Learned estimates of DFT results for possibly hypothetical materials:

NbPt2 on Ga2AsSb (001) was studied in ML-r2SCAN with HSE06 band edges (remark: this method failed a lab check), where its electron barrier equals 0.16 eV.
La3In on β-Ga2O3(010) was studied in ML-r2SCAN with HSE06 band edges (remark: this method failed a lab check), where its electron barrier equals 0.07 eV.
Within ML-r2SCAN with HSE06 band edges, HfSi on O-terminated diamond (001) (remark: this method failed a lab check) is found to have an electron barrier of 3.14 eV.
La3In on Ge (001) was studied in ML-r2SCAN with HSE06 band edges (remark: this method failed a lab check), where its electron barrier equals 0.24 eV.
Hf5Si3 on Si(111), with segregated Sc was studied in ML-r2SCAN with HSE06 band edges (remark: this method failed a lab check), where its electron barrier equals 0.34 eV.
YB2 on Ga2AsSb(001) was studied in ML-r2SCAN with HSE06 band edges (remark: this method failed a lab check), where its electron barrier equals -0.02 eV.
ZrRu2 on AlSb(001) was studied in ML-r2SCAN with HSE06 band edges (remark: this method failed a lab check), where its electron barrier equals 0.92 eV.
Within ML-r2SCAN with HSE06 band edges, RuZn3 on GaN (000-1) (remark: this method failed a lab check) is found to have an electron barrier of 1.70 eV.
Ta2B on 6H-SiC (000-1) was studied in ML-r2SCAN with HSE06 band edges (remark: this method failed a lab check), where its electron barrier equals 1.06 eV.
LaPd3 on GaN (10-10) was studied in ML-r2SCAN with HSE06 band edges (remark: this method failed a lab check), where its electron barrier equals 1.10 eV.
Within ML-r2SCAN with HSE06 band edges, ZrVSi on diamond (110) (remark: this method failed a lab check) is found to have an electron barrier of 4.30 eV.
MoSi2 on AlN (0001) was studied in ML-r2SCAN with HSE06 band edges (remark: this method failed a lab check), where its electron barrier equals 2.83 eV.
Within ML-r2SCAN with HSE06 band edges, PtTe2 on c-BN (001) (remark: this method failed a lab check) is found to have an electron barrier of 3.22 eV.
Zr2Pd on Ge (001) was studied in ML-r2SCAN with HSE06 band edges (remark: this method failed a lab check), where its electron barrier equals 0.42 eV.
Within ML-r2SCAN with HSE06 band edges, Ta3B4 on O-terminated diamond(001) (remark: this method failed a lab check) is found to have an electron barrier of 3.72 eV.
Within ML-r2SCAN with HSE06 band edges, ScPd on Si(001), with segregated Bi (remark: this method failed a lab check) is found to have an electron barrier of 0.21 eV.
HfNi2Si2 on Ge(001) was studied in ML-r2SCAN with HSE06 band edges (remark: this method failed a lab check), where its electron barrier equals 0.61 eV.
ZrSi on GaN(000-1) was studied in ML-r2SCAN with HSE06 band edges (remark: this method failed a lab check), where its electron barrier equals 0.42 eV.
Sc2Sb on diamond (111) was studied in ML-r2SCAN with HSE06 band edges (remark: this method failed a lab check), where its electron barrier equals 4.01 eV.
CoSn2 on GaN (10-10) was studied in ML-r2SCAN with HSE06 band edges (remark: this method failed a lab check), where its electron barrier equals 1.15 eV.
ZrGa2 on Ga2AsP (001) was studied in ML-r2SCAN with HSE06 band edges (remark: this method failed a lab check), where its electron barrier equals 0.92 eV.
Pt5Ga3 on SiGe (110) was studied in ML-r2SCAN with HSE06 band edges (remark: this method failed a lab check), where its electron barrier equals 0.83 eV.
Within ML-r2SCAN with HSE06 band edges, MgEr on InAs (001) (remark: this method failed a lab check; 4f levels left out) is found to have an electron barrier of -0.64 eV.
ZrW2 on 6H-SiC (000-1) was studied in ML-r2SCAN with HSE06 band edges (remark: this method failed a lab check), where its electron barrier equals 1.41 eV.